Surrogate-model predictions for real and hypothetical materials (not simulated directly).

Q: What does ML-r²SCAN give for Tb on c-BN(110)?
A: The interface energy is 1.08 J/m².